Surrogate-model predictions

With ML-estimated r2SCAN+rVV10, we obtain for a Zr(0001)/ZrSiO4(100) stack (remark: this method failed a lab check: a work of adhesion's change between two substrates) a work of separation of 1.86 J/m². Calculations on LaZn(110) on top of Sm(0001) with ML-estimated r2SCAN+rVV10 yield a work of separation of 1.93 J/m². With ML-estimated r2SCAN+rVV10, we obtain for IrO2(110) on top of HfSe3(001) (remark: this method failed a lab check: work of separation) a work of separation of 0.7 J/m². Calculations on CoSi2(110) on top of NiMnSb(111) with ML-estimated r2SCAN+rVV10 yield a work of separation of 3.23 J/m².